A fitted model's guesses for materials that may not exist:

With ML-r2SCAN+rVV10 with HSE06 band edges, we obtain for monolayer WSSe (S side down) on Ni(100) (remark: this method failed a lab check) an electron barrier height of 0.70 eV.
With ML-r2SCAN+rVV10, we obtain for silicon (100) on lanthanum oxysulfide (0001) (remark: this method failed a lab check) an interfacial work of separation of 1.36 J/m2.
With ML-r2SCAN, we obtain for the Va_Ir (q = 0) defect in Ga10Co3Cu2Ir30Ru15 in Immm (in the iridium-rich limit) a formation energy of 0.72 eV.
Calculations on amorphous As9Sb19Se8Te64 with ML-r2SCAN with HSE06's shift (remark: a learned potential made the glass; this method failed a lab check) yield an estimated Tauc band gap of 0.58 eV.
With ML-r2SCAN, we obtain for RaMgMo2O8 in P-3m1 an ε∞ of 2.98.
With ML-r2SCAN+rVV10, we obtain for the purple plague (111)/ML WSi2N4 junction an ideal work of separation (unrelaxed) of 0.30 J/m2.
Calculations on the iridium (111)/ML bismuth selenide junction with ML-r2SCAN+rVV10 with HSE06 band edges (remark: this method failed a lab check) yield an electron barrier height of -0.64 eV.
Calculations on the lead (100)/ML α-In2Se3 (octahedral indium down) junction with ML-r2SCAN+rVV10 yield an ideal work of separation (unrelaxed) of 0.48 J/m2.
With ML-r2SCAN+rVV10, we obtain for Ni(001) on C-ended W2C(110) (ζ-Fe2N structure) (remark: this method failed a lab check) an interfacial work of separation of 3.90 J/m2.
With ML-PBEsol, we obtain for La3O2(10-11) in R-3c a work function φ of 2.61 eV.
Calculations on the (01-12) surface of Sc5Hg2B4C2 in R-3m with ML-r2SCAN yield a work function φ of 3.62 eV.
Calculations on the junction between Ga0.25Al0.75As and Ga0.5Al0.5P grown on GaAs(001) with ML-HSE06 + SOC (remark: this method failed a lab check) yield a conduction band offset ΔEc (positive if lower in Al0.75Ga0.25As) of -0.34 eV.